Neural-network predictions for possibly hypothetical materials (not calculations)

ML-r2SCAN with HSE06 band edges predicts that a molybdenum-on-zirconium antisite defect in Cd1 Mo7 O30 Zr4 (space group P-4) (remark: further charges may be stable) has a (+1/0) donor level above the valence band of 2.97 eV.

ML-HSE gives substitutional aluminum on the germanium site in Ge2 In2 Te5 (space group R-3m) (remark: further charges may be stable) a (+1/0) donor level above the valence band of 0.35 eV.

ML-r2SCAN with HSE06 band edges predicts that Cr on Zn's site in CdZn4Se5 (space group R3m) (remark: further charges may be stable) has a (+1/0) donor level above the valence band of 0.52 eV.

ML-HSE predicts that substitutional zirconium on the yttrium site in Au3 O6 Y1 (space group P-1) (remark: further charges may be stable) has a (+1/0) donor level above the valence band of 1.96 eV.